These calculated values have been blurred a little, so none is exact

compound; space group; system; functional; remark; binding energy (positive if they attract) (Fermi level at the conduction band's bottom) [eV]
monoclinic hafnium oxide; No. 14; Si_Hf–Fᵢ pair; approximate HSE06; "some electrons of Si_Hf–F_i(-3) may be the host's own; Si_Hf–F_i can rearrange into a lower defect; some electrons of Si_Hf(-2) may be the host's own; F_i can rearrange into a lower defect"; -0.14